Task: estimate the ML-HSE06 + SOC result for the junction between InAs1−xSbx (x = 0.375) and In0.125Al0.875As0.125Sb0.875 on InP0.5625Sb0.4375(001) (remark: this method failed a lab check).
Answer: hole barrier from the first layer into the second 0.2 eV

Task: estimate the ML-HSE06 + SOC result for the junction between ZnS1−xTex (x = 0.5) and Al0.75Ga0.25As0.6875P0.3125 on GaAs(001) (remark: this method failed a lab check).
Answer: hole barrier from the first layer into the second 0.1 eV

Q: What does ML-HSE06 + SOC give for the junction between gallium arsenide and In0.5Al0.125Ga0.375As0.8125P0.1875 on GaAs(110) (remark: this method failed a lab check)?
A: The hole barrier from the first layer into the second is -0.1 eV.

Task: estimate the ML-HSE06 + SOC result for In0.1875Ga0.8125As0.3125Sb0.6875/In0.9375Ga0.0625As on InP(110) (remark: this method failed a lab check).
Answer: hole barrier from the first layer into the second 0.5 eV

Task: estimate the ML-HSE06 + SOC result for In0.625Ga0.375P0.1875Sb0.8125/InP0.75Sb0.25 on GaSb(001) (remark: this method failed a lab check).
Answer: hole barrier from the first layer into the second 0.5 eV

Task: estimate the ML-HSE06 + SOC result for the junction between MgSe1−xTex (x = 0.8125) and In0.4375Al0.5625As0.3125Sb0.6875 on In0.4375Al0.5625Sb(001) (remark: this method failed a lab check).
Answer: hole barrier from the first layer into the second -1.3 eV

Q: What does ML-HSE06 + SOC give for the junction between In0.1875Al0.625Ga0.1875N and aluminum nitride on GaN(10−10) (remark: this method failed a lab check)?
A: The hole barrier from the first layer into the second is 0.4 eV.

Task: estimate the ML-HSE06 + SOC result for In0.125Ga0.875Sb/Al0.375Ga0.625Sb on InP(001) (remark: this method failed a lab check).
Answer: hole barrier from the first layer into the second 0.2 eV

Q: What does ML-HSE06 + SOC give for the junction between gallium antimonide and AlxGa1−xAs (x = 0.25) on In0.3125Ga0.6875As(001) (remark: this method failed a lab check)?
A: The hole barrier from the first layer into the second is 1.0 eV.

Q: What does ML-HSE06 + SOC give for the junction between In0.5625Ga0.4375As0.8125Sb0.1875 and indium antimonide on InP(001) (remark: this method failed a lab check)?
A: The hole barrier from the first layer into the second is -0.9 eV.

Q: What does ML-HSE06 + SOC give for the junction between Hg0.375Zn0.625S0.625Se0.375 and GaAs1−xPx (x = 0.1875) on GaAs(001) (remark: this method failed a lab check)?
A: The hole barrier from the first layer into the second is -0.7 eV.

Q: What does ML-HSE06 + SOC give for GaSb/In0.8125Al0.1875P0.625Sb0.375 on Al0.75Ga0.25As(001) (remark: this method failed a lab check)?
A: The hole barrier from the first layer into the second is 0.6 eV.

Q: What does ML-HSE06 + SOC give for CdS0.8125Te0.1875/AlP0.4375Sb0.5625 on AlP0.4375Sb0.5625(001) (remark: this method failed a lab check)?
A: The hole barrier from the first layer into the second is -0.9 eV.

Q: What does ML-HSE06 + SOC give for the junction between GaAs1−xSbx (x = 0.25) and AlxGa1−xAs (x = 0.5625) on In0.25Ga0.75As(001) (remark: this method failed a lab check)?
A: The hole barrier from the first layer into the second is 0.5 eV.

Q: What does ML-HSE06 + SOC give for the junction between GaAs1−xSbx (x = 0.6875) and AlAs1−xPx (x = 0.3125) on InP0.8125Sb0.1875(001) (remark: this method failed a lab check)?
A: The hole barrier from the first layer into the second is 0.9 eV.

Task: estimate the ML-HSE06 + SOC result for the junction between Al0.0625Ga0.9375As0.5Sb0.5 and Cd0.25Mg0.75S0.3125Se0.6875 on Al0.375Ga0.625Sb(001) (remark: this method failed a lab check).
Answer: hole barrier from the first layer into the second 1.9 eV

Q: What does ML-HSE06 + SOC give for the junction between gallium arsenide and Si1−xGex (x = 0.875) on In0.375Al0.625As(001) (remark: this method failed a lab check)?
A: The hole barrier from the first layer into the second is -0.5 eV.

Q: What does ML-HSE06 + SOC give for the junction between AlAs1−xSbx (x = 0.75) and Al0.625Ga0.375As0.0625Sb0.9375 on InAs(001) (remark: this method failed a lab check)?
A: The hole barrier from the first layer into the second is -0.3 eV.

Q: What does ML-HSE06 + SOC give for the junction between InxGa1−xAs (x = 0.1875) and InxAl1−xP (x = 0.25) on In0.125Al0.875As(001) (remark: this method failed a lab check)?
A: The hole barrier from the first layer into the second is 0.8 eV.

Task: estimate the ML-HSE06 + SOC result for the junction between Al0.1875Ga0.8125As0.875P0.125 and In0.375Ga0.625As0.3125P0.6875 on Ge(110) (remark: this method failed a lab check).
Answer: hole barrier from the first layer into the second 0.1 eV

Task: estimate the ML-HSE06 + SOC result for the junction between indium arsenide and Al0.875In0.125As0.6875Sb0.3125 on AlP0.3125Sb0.6875(110) (remark: this method failed a lab check).
Answer: hole barrier from the first layer into the second 0.2 eV

Task: estimate the ML-HSE06 + SOC result for In0.75Al0.25As/In0.6875Ga0.3125P0.6875Sb0.3125 on InAs0.875P0.125(001) (remark: this method failed a lab check).
Answer: hole barrier from the first layer into the second -0.3 eV

Task: estimate the ML-HSE06 + SOC result for the junction between Si1−xGex (x = 0.90625) and AlxGa1−xAs (x = 0.375) on GaAs(110) (remark: this method failed a lab check).
Answer: hole barrier from the first layer into the second 0.8 eV

Q: What does ML-HSE06 + SOC give for the junction between InxAl1−xSb (x = 0.25) and HgxMg1−xSe (x = 0.625) on Hg0.125Cd0.875Te(001) (remark: this method failed a lab check)?
A: The hole barrier from the first layer into the second is 0.7 eV.

Q: What does ML-HSE06 + SOC give for the junction between Al0.5625Ga0.4375As0.1875P0.8125 and InxAl1−xP (x = 0.3125) on GaAs(001) (remark: this method failed a lab check)?
A: The hole barrier from the first layer into the second is 0.2 eV.

Q: What does ML-HSE06 + SOC give for the junction between InxAl1−xAs (x = 0.8125) and indium phosphide on GaSb(001) (remark: this method failed a lab check)?
A: The hole barrier from the first layer into the second is 0.2 eV.

Q: What does ML-HSE06 + SOC give for InAs/Hg0.5Cd0.5Se on GaSb(110) (remark: this method failed a lab check)?
A: The hole barrier from the first layer into the second is 0.4 eV.

Task: estimate the ML-HSE06 + SOC result for the junction between In0.3125Ga0.6875As0.75Sb0.25 and InxAl1−xAs (x = 0.4375) on InAs(110) (remark: this method failed a lab check).
Answer: hole barrier from the first layer into the second 0.5 eV

Q: What does ML-HSE06 + SOC give for GaSb/AlAs0.4375Sb0.5625 on InP(001) (remark: this method failed a lab check)?
A: The hole barrier from the first layer into the second is 0.9 eV.

Q: What does ML-HSE06 + SOC give for the junction between gallium antimonide and In0.8125Al0.1875As0.9375Sb0.0625 on GaSb(001) (remark: this method failed a lab check)?
A: The hole barrier from the first layer into the second is 0.6 eV.

Q: What does ML-HSE06 + SOC give for the junction between silicon and AlxGa1−xAs (x = 0.1875) on GaAs(001) (remark: this method failed a lab check)?
A: The hole barrier from the first layer into the second is 0.0 eV.

Q: What does ML-HSE06 + SOC give for the junction between In0.5Ga0.5As0.625Sb0.375 and In0.4375Al0.5625As0.4375Sb0.5625 on GaSb(001) (remark: this method failed a lab check)?
A: The hole barrier from the first layer into the second is 0.2 eV.